Surrogate-model predictions

At the estimated HSE06 level, the W interstitial with charge +1 in Y2O3 (bixbyite) shows an activation energy for migration of 1.92 eV.
At the estimated HSE06 level, the C_i-H_i complex in zinc-blende GaAs (F-43m) shows a binding energy for C_i(-1) + H_i(+1) → C_i–H_i(0) of 1.87 eV.
At the ML-predicted HSE06 level, a complex of Ca substituting for In and Si in place of one O atom in InGaZnO4 (P2/m) (an ordered alloy) shows a binding energy (positive if they attract) (Ca_In(-1) + Si_O(+6) → Ca_In–Si_O(+5)) of 2.94 eV.
According to ML-estimated HSE06, a Ta atom occupying a Si site beside a Mg atom occupying a Si site in β-Si3N4 has an association energy for Mg_Si(-2) + Ta_Si(0) → Mg_Si–Ta_Si(-2) of 0.27 eV.